These calculated values have been blurred a little, so none is exact

Q: What does approximate HSE06 give for C in place of one Al atom paired with substitutional N on the O sublattice in α-Al2O3 (remark: C_Al–N_O(-4) has rearranged away from the named sites; C_Al–N_O(-4) may not be converged; C_Al–N_O(-6) can rearrange into a lower defect; C_Al–N_O(-6) has rearranged away from the named sites; some electrons of C_Al–N_O(-6) may be the host's own; C_Al–N_O(-6) may not be converged; the host may rearrange around C_Al–N_O(-6); the host may rearrange around C_Al–N_O(-4))?
A: The ε(-4/-6) − E_V is 7.42 eV.

Q: What does approximate HSE06 give for Al on Hf moving with a neighbouring V_Hf in charge state -5 in HfO2 (monoclinic) (remark: The guest and the vacancy have formal charges of one sign, so they may repel, and be kept together only by the definition)?
A: The migration barrier (along [0 0 1]) is 2.03 eV.

Q: What does approximate r2SCAN give for the +1 state of B(i) in SiC (space group P63mc) (4H)?
A: The migration enthalpy (within the (0 0 1) plane) is 1.45 eV.

Task: estimate the approximate r2SCAN result for Ga on interstitial sites carrying total charge +1 in HfSiO4 (space group I41/amd) (zircon-type).
Answer: migration enthalpy (along [0 0 1]) 0.3 eV

Q: What does approximate HSE06 give for Ta replacing a Hf atom beside a Sr atom occupying a Hf site in HfZrO4 (space group Pc) (an ordered alloy) (remark: Sr_Hf–Ta_Hf(-6) can rearrange into a lower defect; some electrons of Sr_Hf–Ta_Hf(-6) may be the host's own; Sr_Hf–Ta_Hf(-6) may not be converged; some electrons of Ta_Hf(-4) may be the host's own)?
A: The Fermi-level-dependent binding energy at the conduction band's bottom is -0.84 eV.

Task: estimate the approximate HSE06 result for a N atom occupying an O site next to a P atom occupying a Si site in zircon, ZrSiO4.
Answer: +1/0 level relative to the VBM 1.52 eV

Task: estimate the approximate HSE06 result for Ca at a Zr site paired with a H_i interstitial in monoclinic ZrO2.
Answer: reaction energy gain for Ca_Zr(-2) + H_i(+1) → Ca_Zr–H_i(-1) 1.03 eV

Task: estimate the approximate HSE06 result for F on O's site next to interstitial O in β-Ga2O3 (remark: the host may rearrange around F_O–O_i(+1); F_O–O_i(-1) has rearranged away from the named sites).
Answer: (+1/-1) level measured from the valence band maximum 1.74 eV

Task: estimate the approximate HSE06 result for one Fe atom in place of a host Ga atom paired with the Ga vacancy at nearest-neighbour distance in wurtzite GaN (space group P63mc).
Answer: complex binding energy for total charge -2 0.1 eV

Q: What does approximate HSE06 give for Mg substituting for Cu and Na occupying one Cu site side by side in cuprite Cu2O?
A: The binding energy at E_F = the valence band's top is 0.41 eV.

Task: estimate the approximate HSE06 result for a complex of an antimony atom occupying a tin site and a missing tin atom in rutile SnO2 (remark: Sb_Sn–v_Sn(+1) can rearrange into a lower defect; the host may rearrange around Sb_Sn–v_Sn(+1); Sb_Sn–v_Sn can rearrange into a lower defect; v_Sn(0) can rearrange into a lower defect; the host may rearrange around v_Sn(0); v_Sn can rearrange into a lower defect).
Answer: binding energy of the complex formed via Sb_Sn(+1) + v_Sn(0) → Sb_Sn–v_Sn(+1) 0.45 eV

Task: estimate the approximate HSE06 result for a complex of an Al_Si substitution and a V_O vacancy in orthorhombic Si2N2O.
Answer: ε(+1/-1) above the valence band maximum 1.61 eV

Q: What does approximate HSE06 give for a Mg_Sc substitution next to a vacancy on the oxygen site in cubic Sc2O3 (space group Ia-3)?
A: The stabilization energy of the pair in Mg_Sc(-1) + v_O(+1) → Mg_Sc–v_O(0) is 0.34 eV.

Task: estimate the approximate HSE06 result for one C atom in an interstitial position with the Bi_Si substitutional defect as its nearest neighbour in silicon (remark: the host may rearrange around Bi_Si–C_i(0)).
Answer: ε(+1/0) − E_V 0.63 eV

Task: estimate the approximate HSE06 result for a vacancy on the Se site in zinc-blende ZnSe (remark: at or just beyond a band edge in HSE06).
Answer: ε(0/-2) − E_V 2.29 eV

Task: estimate the approximate HSE06 result for the indium vacancy in cubic In2O3 (remark: v_In(+2) can rearrange into a lower defect; the host may rearrange around v_In(+2); the host may rearrange around v_In(+1)).
Answer: +2/+1 charge-state transition energy above the VBM -0.01 eV